At the ML-r2SCAN level, the (100) surface plane of barium titanium oxide (Ba₂Ti₃O₈) (C2/m, no. 12) (from the bulk band edges) shows a valence band maximum below the vacuum level of 2.56 eV.
At the ML-r²SCAN+rVV10 level, monolayer PtTe2 on Pd(100) shows a work of adhesion W_adh for rigid separation of 2.06 J m⁻².
At the ML-r2SCAN level, V₁₂CoPt₃ intermetallic (Pmmm, no. 47) shows an estimated band-gap energy of 0.00 eV.
According to ML-r2SCAN, W3Ni on amorphous ZrO2 (remark: a learned potential made the glass; this method failed a lab check) has an effective work function of 4.11 eV.
According to ML-HSE06, Sr2Ac15PaGaN19 (Pm) has an estimated band-gap energy of 1.18 eV.
According to ML-r2SCAN, non-crystalline germanium tantalum aluminum oxide (Ta/(Ge+Ta+Al) = 0.25, Al/(Ge+Ta+Al) = 0.16) (remark: a learned potential made the glass) has a formation energy per atom of -2.49 eV/atom.
At the ML-r2SCAN level, RbCdZn₂(RhO₃)₂F (P3̄1c, no. 163) (for T = 300 K) shows a lattice contribution to thermal conductivity in the isotopically pure limit of 9.0 W/(m K).
At the ML-r2SCAN level, a dilute Sn solute in W (Pm-3n) shows an enthalpy of solution from the pure element of 1.64 eV.
At the ML-r²SCAN+rVV10 and HSE06 level, Ba₂CoSiBiSeS₅ (Pnma, no. 62) shows a high-frequency dielectric constant of 5.97.
According to ML-r2SCAN, the (110) surface of Ga26SnN27 (Fm-3m) has a WF of 4.62 eV.
According to ML-r²SCAN+rVV10, the (110) surface plane of Ba₄La₂Mg₃In₈Se₂₂ (P1̄, no. 2) has a γ_surf of 0.57 J m⁻².
According to ML-RPBE, the (110) surface plane of strontium gallium aluminum oxide (SrGaAlO₄) (Imma, no. 74) has a DFT-RPBE adsorption energy E_ads of H of 0.55 eV.
According to ML-r²SCAN+rVV10, amorphous Ba50Al39Te11 oxide (remark: a learned potential made the glass) has a formation energy per atom of -2.99 eV/atom.
At the ML-r2SCAN level, amorphous SiO2/HfO2 with an oxide layer of 75% In and 25% Dy (remark: a learned potential made the glass; this method failed a lab check; the HfO2 is largely crystalline) shows a ΔV_th of -0.197 V.
According to ML-r2SCAN, copper iron rhodium oxide (Cu₅FeRh₆O₁₃) (P3m1, no. 156) has an effective mass of electrons of 7.3 m_e.
At the ML-r²SCAN with HSE06 band edges level, Al on Si's site in Ca2SiO4 (I4/mmm) (remark: further charges may be stable) shows a (0/-) charge transition level above the VBM of 0.85 eV.